Estimates for ideal, clean interfaces

perovskite GdGaO$_{3}$(001)/cubic AlP(110) interface
functional: estimated r2SCAN+rVV10
work of separation per unit area: 2.07 J/m^2

perovskite CaSnO$_{3}$(100)/orthorhombic Ag$_{2}$SO$_{4}$(011) interface
functional: estimated r2SCAN+rVV10
work of separation per unit area: 1.09 J/m^2